crystal & space group & theory & bulk modulus [GPa] \\
\hline
La$_{2}$PtIn$_{3}$ & P$\bar{3}$m1 & ML-GGA-PBEsol & 71 \\
Cs$_{2}$LuF$_{5}$ & Cmcm & ML-r²SCAN & 28 \\
ordered TaMnIrGa$_{0.5}$Al$_{0.5}$ & P$\bar{4}$m2 & ML-r2SCAN+rVV10 & 265 \\
PH$_{4}$AlGeO$_{4}$ & Cc & ML-r²SCAN & 23 \\
TiNbVIr & F$\bar{4}$3m & ML-r²SCAN & 210 \\
Cu3GeO4 & Pmna & ML-r2SCAN+U+rVV10 & 98 \\
Ce$_{3}$Zr$_{4}$Ti$_{2}$P$_{3}$C$_{6}$ & R3m & ML-r²SCAN & 151 \\
Sc$_{8}$TeSe$_{5}$S$_{5}$O & C2/m & ML-r2SCAN+rVV10 & 50 \\